Neural-network predictions.

Q: What does ML-r2SCAN+rVV10 give for melt-quenched amorphous Ti$_{0.66}$Nb$_{0.25}$Sr$_{0.09}$O$_{1.58}$N$_{0.3}$ (remark: a learned potential made the glass)?
A: The density is 4.36 g/cm³.

Task: estimate the ML-r2SCAN+rVV10 result for melt-quenched amorphous S$_{47}$Ga$_{26}$Ge$_{20}$Te$_{7}$ (remark: a learned potential made the glass).
Answer: density 3.85 g/cm³

Task: estimate the ML-r2SCAN+rVV10 result for melt-quenched amorphous Al$_{2}$O$_{3}$-ZrO$_{2}$ (molar ratio 83.5:16.5) (remark: a learned potential made the glass).
Answer: density 3.44 g/cm³

Task: estimate the ML-r2SCAN+rVV10 result for melt-quenched amorphous Hf$_{0.55}$Sc$_{0.36}$Ge$_{0.09}$O$_{0.73}$N$_{0.73}$ (remark: a learned potential made the glass).
Answer: density 7.55 g/cm³